Estimates, from a fitted model

Columns: ML-estimated band gap [eV]; ML-estimated polycrystalline bulk modulus [GPa]; ML-estimated Debye temperature Θ_D [K]
Na5AlTe4 | 2.67, 21.0, 173
K3Sm6Ag9MoSe17 | 1.32, 46.5, 194
Ti0.6Zr0.4O2 | 3.55, 170, 620
Cd4Sb2Zn3 | 0.53, 48.4, 182
EuIr4Sn2Ge4 | 0.31, 144, 254
Rb3Tb3Sb4Se2S10 | 1.81, 31.6, 206
LiCuCoGeS4 | 1.85, 62, 330
cesium selenide | 3.26, 13.8, 114
Zn0.7S0.84Ga0.3P0.16 | 2.73, 67, 337
CaYbHCl2O2 | 4.07, 53, 304
PrC0.0094N0.9306 | 1.16, 139, 386
Sb2Se2.7S0.3 | 1.17, 29.6, 177
BiAu3O6 | 1.48, 107, 254
MnSb4S7 | 1.31, 30.3, 212
Sr3Ga2P4 | 1.61, 53, 309
EuBiAgSe3 | 0.93, 42.7, 171